Learned estimates of DFT results for materials that may not exist (not simulated directly):

an ML model of the study of adsorption in HSE06 (starting from r²SCAN's structures) predicts that the Nb2NiSeS4(010) surface in Cmcm, orthorhombic has an adsorption energy of H2O by HSE06 of -0.36 eV.

an ML model of the study of adsorption in HSE06+D4 (starting from r²SCAN's structures) gives the Zr2PdSb3(201) surface in P-4m2, tetragonal an adsorption energy of H by HSE06+D4 of -0.46 eV.